Estimates, from a fitted model

For each compound: ML-estimated ΔH_f [eV/atom]; ML-estimated Debye temperature [K]; ML-estimated thermal conductivity λ [W/(m K)]
FeISe, -0.35 166 2.69
CoAl3, -0.40 551 9.1
Sn2O9V1.5Sb0.5, -2.03 409 3.98
Cs4CdCl6 [No. 167], -2.08 137 0.434
CaPr2Ni9, -0.26 327 18.5
Mo0.5Pt2.5, -0.17 273 18.9
CdGa3, 0.00 211 45.1
Ce5Sb3, -1.06 196 1.75
GdLiAl3, -0.40 393 25.2
GdMo2, 0.01 259 19.9
SrNb6, 0.08 242 15.9
BrN3, 0.68 156 2.48
TaCu, 0.01 301 40.5
YbIn2, -0.50 209 9.9
TbAl3 (terbium trialuminide) [No. 194], -0.47 387 32.6
Ru2O3 (diruthenium trioxide), -1.00 533 26.0
YFeS3, -1.47 319 1.93
Rb2CeCl6 [No. 164], -2.30 158 1.05
Al6Ni3P2O15, -2.75 629 4.35
As8S8.04Te0.06, -0.16 167 1.58
Sr2O5, -1.96 390 1.95
PbNbSe2, -0.82 162 6.3
Sn0.9824Se0.9S0.1, -0.45 192 1.14
BMn3, -0.26 571 10.1
NaTl2F3, -2.08 175 0.72
Sc4MoSe2O7, -2.94 420 2.84
YbNi, -0.34 202 24.2
K3LiO2, -1.45 321 2.16
ZrGa0.87Zn2.13, -0.49 386 39.6
Sr12Gd2Zr2Ti2O23, -3.41 432 1.30
Ba2Cu, -0.05 122 9.2
BaHf2, 0.06 148 7.5